Estimated by a model fitted to DFT

Q: What does ML-HSE06 give for the P_Cu-V_O pair in Cu2O [Pn-3m]?
A: The defect-pair binding energy for P_Cu(0) + v_O(0) → P_Cu–v_O(0) is 0.15 eV.

Q: What does ML-estimated DFT-HSE06 give for a complex of As at the Sn position and an interstitial vanadium atom in rutile SnO₂ [P4₂/mnm]?
A: The pair binding energy ((As_Sn–vanadiumᵢ)•••• formed from As_Sn• + vanadiumᵢ•••, energy released on pairing) is -0.51 eV.

Task: estimate the estimated HSE06 result for Ca on Sr's site next to Mo on Ti's site in tetragonal SrTiO3.
Answer: binding energy for E_F pinned at mid-gap -0.05 eV

Q: What does surrogate HSE06 give for sulfur substituting for phosphorus beside an aluminum atom occupying a gallium site in zinc-blende GaP [F-43m]?
A: The binding energy when E_F lies at mid-gap is 0.07 eV.

Task: estimate the surrogate HSE06 result for one S atom in place of a host Si atom in the first coordination shell of the Ni interstitial in Si-I.
Answer: neutral complex dissociation energy 0.43 eV

Q: What does surrogate HSE06 give for a complex of substitutional Ti on the In sublattice and an extra, interstitial Cr atom in bixbyite In2O3 [Ia-3]?
A: The binding energy (positive if they attract) (Fermi level at the conduction band's bottom) is 0.29 eV.

Task: estimate the ML-HSE06 result for the nearest-neighbour configuration of a single Cl atom replacing C and one Ni atom in place of a host C atom in 3C-SiC.
Answer: neutral-state association energy 2.37 eV

Task: estimate the ML-HSE06 result for the O_C-Cr_i pair in diamond (C).
Answer: binding energy (positive if they attract) (O_C(+1) + Cr_i(+1) → O_C–Cr_i(+2)) 2.37 eV

Q: What does ML-HSE06 give for Fe at an interstitial site paired with the Fe_i defect at nearest-neighbour distance in In0.5Ga0.5As, with In and Ga in alternate (001) planes (the real alloy is mostly random)?
A: The binding energy (Fermi level at the valence band's top) is 0.02 eV.

Q: What does surrogate HSE06 give for the nearest-neighbour configuration of the C interstitial and one Si atom in place of a host Zn atom in wurtzite ZnO?
A: The E_B (neutral) is 0.37 eV.

Q: What does ML-HSE06 give for Al on Si's site next to interstitial H in alpha-quartz SiO2?
A: The binding energy with pair and constituents neutral is 5.93 eV.

Q: What does ML-predicted HSE06 give for Ti at a Ge site beside a N atom occupying an O site in rutile GeO2?
A: The complex binding energy for total charge -1 is -0.16 eV.

Task: estimate the ML-HSE06 result for interstitial Ga next to interstitial Li in wurtzite GaN.
Answer: association energy for Ga_i(+3) + Li_i(+1) → Ga_i–Li_i(+4) -1.02 eV

Q: What does ML-predicted HSE06 give for one La atom in place of a host Hf atom and an interstitial Be atom on neighbouring sites in HfZrO4 [Pc] (an ordered alloy)?
A: The fixed-charge binding energy (q = +1) is 0.49 eV.

Task: estimate the ML-estimated HSE06 result for a complex of O at an As site and Se on the As site in zinc-blende GaAs.
Answer: binding energy when E_F lies at the valence band's top -0.15 eV

Q: What does ML-predicted HSE06 give for Be on Hf's site next to La on Hf's site in monoclinic HfO2?
A: The pair binding energy at total charge 0 is 1.95 eV.

Task: estimate the ML-estimated HSE06 result for interstitial nickel beside a sulfur vacancy in bulk 2H-WS2.
Answer: binding energy (positive if they attract) (v_S(-1) + Ni_i(0) → v_S–Ni_i(-1)) 1.06 eV

Q: What does estimated HSE06 give for the nearest-neighbour configuration of Si at a site normally held by Ga and Li at a site normally held by In in crystalline InGaZnO4, with Ga and Zn ordered in rows?
A: The complex binding energy, Li_In(+1) + Si_Ga(+1) → Li_In–Si_Ga(+2) is 0.02 eV.

Q: What does surrogate HSE06 give for the Be_Al-Si_Al complex in α-Al2O3?
A: The charge-conserving binding energy for Be_Al(+1) + Si_Al(+1) → Be_Al–Si_Al(+2) is -0.08 eV.

Q: What does ML-HSE06 give for the O_N substitutional defect as a nearest neighbour of a single Mn atom replacing Al in wurtzite AlN?
A: The binding energy (positive if they attract) (Fermi level at the conduction band's bottom) is 0.43 eV.

Task: estimate the estimated HSE06 result for the Mn_i-Mn_i pair in cubic Sc2O3 [Ia-3].
Answer: binding energy (positive if they attract) (between neutral defects) 0.64 eV

Q: What does ML-predicted HSE06 give for the nearest-neighbour configuration of a single Sn atom replacing Zr and C at an interstitial site in monoclinic ZrO2?
A: The stabilization energy of the pair in Sn_Zr(-2) + C_i(-2) → Sn_Zr–C_i(-4) is -0.3 eV.

Q: What does estimated HSE06 give for the first-neighbour pair formed by Zr occupying one Ga site and Na on the Ga sublattice in monoclinic Ga2O3?
A: The binding energy (Fermi level at the conduction band's bottom) is 1.02 eV.

Q: What does estimated HSE06 give for a nearest-neighbor pair of a Fe interstitial and substitutional La on the Si sublattice in SiGe, ordered as zinc blende (the real alloy is random)?
A: The Fermi-level-dependent binding energy at the conduction band's bottom is 0.3 eV.

Task: estimate the ML-predicted HSE06 result for Mg in place of one Ca atom paired with Y in place of one Ca atom in CaF2 [Fm-3m].
Answer: binding energy when E_F lies at the conduction band's bottom 0.11 eV

Task: estimate the ML-HSE06 result for the Nb_Ce-Sc_Ce pair in ceria (CeO2) [Fm-3m].
Answer: neutral-state association energy 2.73 eV

Q: What does estimated HSE06 give for Cd on Hf's site next to Nb on Hf's site in HfSiO4 [I41/amd]?
A: The charge-neutral pair binding energy is 3.39 eV.

Task: estimate the ML-HSE06 result for a nearest-neighbor pair of Nb on the Ti site and Mg in place of one Ti atom in rutile TiO2.
Answer: binding energy of the -2 complex 0.05 eV

Task: estimate the ML-estimated HSE06 result for a complex of H at an interstitial site and W occupying one La site at nearest-neighbour separation in hexagonal La2O3.
Answer: binding energy of the pair in charge state -4 0.23 eV

Task: estimate the estimated HSE06 result for S in place of one P atom next to a F interstitial in zinc-blende InP [F-43m].
Answer: pair binding energy for a Fermi level at the valence band's top -0.17 eV

Q: What does ML-HSE06 give for the O_i defect as a nearest neighbour of a single Re atom replacing Mo in molybdenite (MoS2) [P63/mmc]?
A: The pair binding energy (Re_Mo(+1) + O_i(0) → Re_Mo–O_i(+1)) is 0.06 eV.

Q: What does ML-predicted HSE06 give for the Al_Si-Li_Si complex in beta-Si3N4?
A: The binding energy of the complex formed via Al_Si(-1) + Li_Si(-3) → Al_Si–Li_Si(-4) is -1.86 eV.